Neural-network predictions for possibly hypothetical materials (not calculations):

Mo4As3S4O21 (P-1)
functional: ML-r2SCAN+U
12 component of the elastic stiffness tensor in Voigt notation: 23 GPa

orthorhombic Y$_{3}$In$_{3}$Ga$_{2}$Cu$_{9}$Au$_{10}$ (Pnma)
functional: ML-r2SCAN
12 component of the elastic stiffness tensor in Voigt notation: 97 GPa

orthorhombic Ce$_{2}$Zn$_{3}$PdF$_{18}$ (Imma)
functional: ML-r2SCAN
12 component of the elastic stiffness tensor in Voigt notation: 30 GPa

tetragonal HfCu$_{4}$Zn$_{4}$ (I4/mmm)
functional: ML-r2SCAN
12 component of the elastic stiffness tensor in Voigt notation: 61 GPa

rhombohedral Hf$_{7}$Ti$_{3}$Tl$_{6}$O$_{23}$ (R3m)
functional: ML-r2SCAN
12 component of the elastic stiffness tensor in Voigt notation: 105 GPa

orthorhombic TaV$_{3}$Cr$_{9}$C$_{3}$ (Pca2$_{1}$)
functional: ML-r2SCAN
12 component of the elastic stiffness tensor in Voigt notation: 100 GPa

tetragonal Pt$_{4}$Cu$_{3}$Zn (I4/mmm)
functional: ML-r2SCAN
12 component of the elastic stiffness tensor in Voigt notation: 171 GPa

monoclinic IrTe$_{5}$ (P2/m)
functional: ML-r2SCAN+rVV10
12 component of the elastic stiffness tensor in Voigt notation: 32 GPa